Surrogate-model predictions

estimated r²SCAN+rVV10 predicts that V(110) bonded to berlinite-structured GaPO4(01−12) (remark: this method failed a lab check: a work of adhesion's change between two substrates) has a work of separation of 2.43 J/m².
estimated r²SCAN+rVV10 gives a tetragonal PrOCl(001)/tetragonal La2O2Te(101) junction a work of separation of 0.32 J/m².
estimated r²SCAN+rVV10 predicts that a cubic ZrC(100)/hexagonal Ru(10-11) junction has a work of separation of 3.61 J/m².
estimated r²SCAN+rVV10 predicts that a tetragonal AgAlS2(101)/cubic CdS(110) junction has a work of separation of 0.91 J/m².
estimated r²SCAN+rVV10 gives Fm-3m Rb2PbCl6(111) on R-3m KDyS2(0001) a work of separation of 0.52 J/m².
estimated r²SCAN+rVV10 predicts that Fm-3m ZrC(100) on Pbcn V2C(111) has a work of separation of 3.21 J/m².
estimated r²SCAN+rVV10 predicts that a cubic ZrRh3(111)/hexagonal La10Si8O3(10-10) junction has a work of separation of 3.31 J/m².
estimated r²SCAN+rVV10 predicts that an orthorhombic CoGe2(110)/tetragonal NbP(101) junction has a work of separation of 3.22 J/m².